{"compound": "Fe₂AlGa(311) surface", "space_group": "Fm3̄m", "method": "an ML model of the study of adsorption in HSE06 (starting from r2SCAN's structures)", "ΔE_ads(OH) at the HSE06 level [eV]": -0.91}
{"compound": "KYMgSeS₂", "space_group": "R3m", "system": "point defect P_{S}", "method": "an ML model of the study of a defect (r2SCAN, against HSE06's band edges)", "remark": "further charges may be stable", "ΔEf of the defect at midgap under optimal growth conditions for its formation [eV]": 0.97}
{"compound": "amorphous SiO2/HfO2 with an oxide layer of 50% Ba and 50% Ga", "method": "ML-DFT (r2SCAN)", "remark": "a learned potential made the glass; this method failed a lab check; the HfO2 is largely crystalline", "Vth shift [V]": -0.747}
{"compound": "Cs2MgSn2Te6", "space_group": "C2/m", "method": "ML-DFT (r2SCAN)", "electron effective mass m* [m0]": 0.47}
{"compound": "Rb₂BaSn(010) surface", "space_group": "P2₁/m", "method": "ML-DFT (r2SCAN)", "surface energy [J/m2]": 0.24}
{"compound": "CuSnO₃(010) surface", "space_group": "Pna2₁", "method": "ML-DFT (r2SCAN)", "IP [eV]": 6.30}
{"compound": "SrZrO₃/NaTaO₃ interface, coherently strained to (001)-oriented NaNbO₃", "method": "an ML model of a dielectric-dependent hybrid + spin-orbit coupling", "remark": "this method failed a lab check", "hole barrier from SrZrO₃ into NaTaO₃ [eV]": 0.01}
{"compound": "Ba4NbAg3", "space_group": "P-6m2", "method": "ML-DFT (r2SCAN)", "unscreened plasma frequency [eV]": 1.98}
{"compound": "Mg₂HfO₄", "space_group": "C2/m", "system": "vanadium substituting for Hf, under the most favorable growth conditions for the defect", "method": "ML-r2SCAN with HSE06 band edges", "remark": "further charges may be stable", "formation energy for EF in the middle of the band gap [eV]": 1.01}
{"compound": "Bi3InW2O12", "space_group": "C2/c", "method": "ML-DFT (r2SCAN)", "electron effective mass m* [m0]": 2.46}
{"compound": "ErIn₂PbBrCl₃", "space_group": "P4mm", "method": "ML-r2SCAN+rVV10", "G-modulus [GPa]": 8.7}
{"compound": "AgInSe₂", "space_group": "I4̄2d", "system": "point defect In_{Ag}, under the most favorable growth conditions for the defect", "method": "ML-r2SCAN+rVV10 with HSE06 band edges", "remark": "further charges may be stable", "formation energy for EF in the middle of the band gap [eV]": 0.32}
{"compound": "Ta with Bi in solid solution (550 K)", "method": "ML-DFT (r2SCAN)", "GB segregation free energy [eV]": -0.74}
{"compound": "MgMnLa₂O₆(0001) surface", "space_group": "P3̄1c", "system": "from the bulk band edges", "method": "ML-r2SCAN+U", "IP [eV]": 4.71}
{"compound": "hexagonal AlN(101̄0) covered by cubic SrPd₂(111)", "method": "ML-r2SCAN+rVV10", "remark": "this method failed a lab check", "W_sep [J/m2]": 1.90}
{"compound": "Pd₄Zn₃Al₂", "space_group": "C2/m", "method": "ML-DFT (r2SCAN)", "predicted E_gap [eV]": 0.00}